Estimates for ideal, clean interfaces

ML-r2SCAN+rVV10 gives the InSb(110)/Na2PtO2(010) interface a work of separation W_sep of 0.57 J/m2. ML-r2SCAN+rVV10 gives the ScAl3(110)/AlInP2(112) [zincblende (110)] interface (remark: this method failed a lab check: work of separation) a work of separation W_sep of 1.82 J/m2. ML-r2SCAN+rVV10 gives the VRh3(110)/La2Zr2O7(110) interface (remark: this method failed a lab check: work of separation) a work of separation W_sep of 1.66 J/m2. ML-r2SCAN+rVV10 gives the Ti5Te4(110)/PbClF(001) interface (remark: this method failed a lab check: work of separation) a work of separation W_sep of 0.27 J/m2. ML-r2SCAN+rVV10 predicts that the NiB(111)/Ga2AsP(100) [zincblende (110)] interface (remark: this method failed a lab check: work of separation) has a work of separation W_sep of 1.41 J/m2. ML-r2SCAN+rVV10 predicts that P42/mnm TaO2(100) on Pmmn CrSBr(001) (remark: this method failed a lab check: work of separation) has a work of separation W_sep of 0.35 J/m2. ML-r2SCAN+rVV10 gives the Ba2SnO4(001)/SrHfO3(101) interface a work of separation W_sep of 2.58 J/m2. ML-r2SCAN+rVV10 gives the CoSn(0001)/PtGe2(101) interface a work of separation W_sep of 2.9 J/m2. ML-r2SCAN+rVV10 predicts that the V(110)/Pt3Ge2(001) interface has a work of separation W_sep of 3.78 J/m2. ML-r2SCAN+rVV10 gives the PdCu3(110)/VTc(111) interface a work of separation W_sep of 4.37 J/m2. ML-r2SCAN+rVV10 predicts that Fm-3m VH2(110) on Pnnm CuSe2(010) has a work of separation W_sep of 1.46 J/m2. ML-r2SCAN+rVV10 gives the CdZnTe2(100) [zincblende (110)]/BPO4(100) interface a work of separation W_sep of 0.44 J/m2. ML-r2SCAN+rVV10 gives the PdAs2(111)/cubic CdSe(111)A interface (remark: this method failed a lab check: work of separation) a work of separation W_sep of 1.06 J/m2. ML-r2SCAN+rVV10 gives Pm-3m TmMg(100) on Pnnm PtGe2(010) a work of separation W_sep of 3.25 J/m2. ML-r2SCAN+rVV10 predicts that the VTc(111)/NbSi2(0001) interface has a work of separation W_sep of 4.52 J/m2. ML-r2SCAN+rVV10 gives the Co2MnSi(110)/Cu3Al(001) interface a work of separation W_sep of 3.18 J/m2.